# ML estimates for possibly hypothetical materials (not first-principles results)

formula; space group; method; hole effective mass m_p* [m_0]
Ag3NiNbO5; P-1; ML-r2SCAN+U; 2.31
LiIn3Sb2Se2; P-4m2; ML-r2SCAN+rVV10; 0.42